Rough figures, taken from calculations and perturbed at random

hexagonal La2O3, hafnium substituting for lanthanum next to a vacancy on the lanthanum site
functional: approximate HSE06
pair binding energy at total charge -2: 0.65 eV

diamond, Mg replacing a C atom beside B on the C site
functional: approximate HSE06
E_B (neutral): 3.2 eV

polar orthorhombic HfO2, Si at a site normally held by Hf next to Al on the Hf sublattice
functional: approximate HSE06
binding energy in the neutral charge state: 0.96 eV

β-Ga2O3, Mg_Ga-Zn_Ga complex
functional: approximate HSE06
binding energy of the neutral pair: 0.57 eV

monoclinic ZrO2 [P21/c], nearest-neighbor pair of a La atom occupying a Zr site and Ge substituting for Zr
functional: approximate HSE06
remark: the host may rearrange around Ge_Zr–La_Zr(+1)
defect-pair binding energy for Ge_Zr(+1) + La_Zr(0) → Ge_Zr–La_Zr(+1): 0.97 eV

zinc-blende InP [F-43m], Sn_In substitutional defect as a nearest neighbour of a single Mg atom replacing In
functional: approximate HSE06
binding energy (positive if they attract) (Mg_In(-1) + Sn_In(+1) → Mg_In–Sn_In(0)): 0.24 eV

silicon, In_Si-H_i pair
functional: approximate HSE06
energy released by the reaction In_Si(-1) + H_i(+1) → In_Si–H_i(0): 1.06 eV

4H-SiC, nearest-neighbour configuration of the B-on-Si substitution and B at a site normally held by C
functional: approximate HSE06
fixed-charge binding energy for B_C(0) + B_Si(0) → B_C–B_Si(0): 1.43 eV

α-Al2O3, nearest-neighbour configuration of Ge on the Al sublattice and Ca occupying one Al site
functional: approximate HSE06
binding energy (positive if they attract) (Ca_Al(0) + Ge_Al(+1) → Ca_Al–Ge_Al(+1)): 0.02 eV

alpha-quartz SiO2 [P3221], single Ga atom replacing Si directly beside S at a site normally held by O
functional: approximate HSE06
binding energy for E_F pinned at the conduction band's bottom: 0.65 eV

wurtzite GaN, Li substituting for Ga as a nearest neighbour of the Si-on-Ga substitution
functional: approximate HSE06
binding energy (positive if they attract) (Li_Ga(-2) + Si_Ga(+1) → Li_Ga–Si_Ga(-1)): 1.12 eV

Hf0.5Zr0.5O2 in hafnia's polar orthorhombic form, with Hf and Zr in alternate (001) planes, interstitial H and the La-on-Hf substitution on neighbouring sites
functional: approximate HSE06
defect-pair binding energy for La_Hf(0) + H_i(+1) → La_Hf–H_i(+1): 0.34 eV

2H-AlN, C_N-Si_Al pair
functional: approximate HSE06
binding energy of the pair in charge state 0: 1.23 eV

bixbyite In2O3, N_O-Sn_In pair
functional: approximate HSE06
binding energy for N_O(-1) + Sn_In(+1) → N_O–Sn_In(0): 0.33 eV

SiGe, ordered as zinc blende (the real alloy is random), C_Si-P_Ge pair
functional: approximate HSE06
remark: C_Si–P_Ge(+1) can rearrange into a lower defect; C_Si(0) can rearrange into a lower defect
charge-conserving binding energy for C_Si(0) + P_Ge(+1) → C_Si–P_Ge(+1): -0.87 eV